Estimated by a model fitted to DFT

crystal  theory  remark  ideal work of separation [J/m^2]
orthorhombic CuSe2(101) on cubic RuAl(100)  estimated r2SCAN+rVV10  -  4
P63/mmc Ru(0001) on I41/a HfGeO4(001)  estimated r2SCAN+rVV10  this method failed a lab check: work of separation  1.4
orthorhombic ZrSi(111) on cubic NaF(100)  estimated r2SCAN+rVV10  this method failed a lab check: work of separation  0.6
rhombohedral Y2C(0001) on rhombohedral TeO3(01-12)  estimated r2SCAN+rVV10  this method failed a lab check: work of separation  7.4
Fm-3m DyH2(110) on C2/m Hf2Te(100)  estimated r2SCAN+rVV10  -  1.5
cubic TaC(100) on cubic ScRh3(110)  estimated r2SCAN+rVV10  -  3.4
rhombohedral PtCoO2(0001) on tetragonal TiAl(001)  estimated r2SCAN+rVV10  -  7.9
cubic YRh2(110) on rhombohedral LaAlO3(10-14)  estimated r2SCAN+rVV10  this method failed a lab check: work of separation  1.9
monoclinic GdNbO4(110) on rhombohedral YOF(0001)  estimated r2SCAN+rVV10  -  0.8
cubic V3Ge(111) on cubic Mo3Ga(111)  estimated r2SCAN+rVV10  -  5.6
R-3m PdCoO2(0001) on P63mc CdS(0001)B  estimated r2SCAN+rVV10  this method failed a lab check: work of separation  2.7
cubic Ag(110) on hexagonal CdBr2(0001) [4H polytype]  estimated r2SCAN+rVV10  this method failed a lab check: work of separation  0.4